# Approximate values from a learned model (not first-principles results)

Within ML-r2SCAN+rVV10 with HSE06 band edges, Cmcm CaPtO3(011) on Fm-3m HfO2(111) is found to have a valence band offset of the film with respect to the substrate of 0.88 eV.

Cs2BaF4 (I4/mmm) was studied in ML-DFT-HSE06, where its estimated bandgap equals 7.19 eV.

Within ML-DFT-HSE06, Ba3 P4 (Fdd2) is found to have an electronic dielectric constant of 8.1.

Within ML-r2SCAN+rVV10 with HSE06 band edges, tetragonal Pr2O2Te(101) with a perovskite Ti3AlN(100) overlayer (remark: this method failed a lab check; 4f levels left out) is found to have an electron Schottky barrier of 0.56 eV.

Within ML-DFT-r2SCAN, the HfO2/crystalline Zr3AlC4 interface, with 7 interfacial O atoms per nm² (remark: a learned potential made the glass; this method failed a lab check) is found to have an effective work function (EWF) of 3.95 eV.

A (0001) slab of potassium hexabromohafnate (K2HfBr6) (R-3) was studied in ML-r2SCAN+D4, where its ionization potential equals 6.97 eV.

Within ML-DFT-r2SCAN, F6 In1 Na1 Rb2 (P21/c) is found to have an electronic dielectric constant of 2.08.

B1 NaI(110)/tetragonal CuInS2(101) was studied in ML-r2SCAN+rVV10 with HSE06 band edges, where its valence band offset of the film with respect to the substrate equals -1.38 eV.